Machine-learning estimates for known or invented materials (not simulated directly)

* amorphous Co78W13Hf9: ML-DFT (r2SCAN) (remark: a learned potential made the glass) density 11.57 g/cm³
* amorphous Ti44Zr38La18 oxide: ML-r²SCAN+rVV10 (remark: a learned potential made the glass) density 5.06 g/cm³
* amorphous Fe40Co38B22: ML-DFT (r2SCAN) (remark: a learned potential made the glass) density 7.78 g/cm³
* a-BMgSiKOx (B:Mg:Si:K = 47:29:13:11): ML-r²SCAN+rVV10 (remark: a learned potential made the glass) density 2.31 g/cm³